These calculated values have been blurred a little, so none is exact

zinc-blende GaAs (F-43m), Si on As's site next to a vacancy of As; approximate DFT-HSE06; (0/2-) charge transition level below the CBM 0.74 eV
monoclinic zirconium oxide (P2<sub>1</sub>/c, No. 14), N–La complex (N<sub>O</sub>–La<sub>Zr</sub>); approximate DFT-HSE06 (remark: the host may rearrange around La_Zr–N_O(+5); La_Zr–N_O(+5) may not be converged; the host may rearrange around La_Zr–N_O(+4)); (5+/4+) charge transition level below the CBM 4.65 eV
bixbyite indium sesquioxide, Zn–Mg complex (Zn<sub>In</sub>–Mg<sub>In</sub>); approximate DFT-HSE06 (remark: the host may rearrange around Mg_In–Zn_In(+1)); (1+/0) charge transition level below the CBM 1.9 eV
corundum (aluminium oxide), Cu–N complex (Cu<sub>i</sub>–N<sub>O</sub>); approximate DFT-HSE06; (3+/2+) charge transition level below the CBM 7.04 eV
hafnium(IV) silicate (HfSiO<sub>4</sub>) (I4<sub>1</sub>/amd, No. 141), vacancy–Ti complex (V<sub>Si</sub>–Ti<sub>Hf</sub>); approximate DFT-HSE06 (remark: the host may rearrange around Ti_Hf–v_Si(+1); a lower state of Ti_Hf–v_Si(+1) may be missing; Ti_Hf–v_Si can rearrange into a lower defect); (1+/1-) charge transition level below the CBM 4.74 eV